Estimates, from a fitted model

ML-estimated bandgap [electron volts]
CeV2LuS8 1.25
trigonal In1.72P0.039As0.221S3 (P-3m1, #164) 2.28
orthorhombic SrZnSnS4 (Ama2, #40) 2.90
K2Mo3S3O16 2.97
K3Nb2FS11 2.07
K0.15Cs0.85Pb2Cl5 4.39
ZnW0.52Mo0.48O4 3.42
RbGaSnO4 4.09
CaVIO2 1.83
Ag2TiSiO5 2.98
KZnH3N2 3.42
Cs3Ta9Te4O32 3.73
Ba2CdGe2S7 3.13
Li2MnSrO4 2.06
Cu1.8Ag0.2ZnSnS4 1.49
Na2CdTe2O8 3.36
LaBiO3 2.70
In0.18Sb1.82Se0.3 0.45
RbYb(SeO3)2 3.42
BiSbMo2Se7 0.82
Nb2AsTe10 0.38
Cu2CoSnS0.83Se3.17 1.15
CsB2I3 3.47
HgSnI0.75Br0.25 1.47